Rough figures, taken from calculations and perturbed at random

monoclinic HfO2 (P21/c), 1NN complex of N on the O sublattice with the Ta_Hf substitutional defect by approximate HSE06 (remark: N_O–Ta_Hf(+6) has rearranged away from the named sites; N_O–Ta_Hf(+6) may not be converged; the host may rearrange around N_O(+6); N_O(+6) may not be converged) → binding energy with the Fermi level at the host's own trapped hole's level -1.27 eV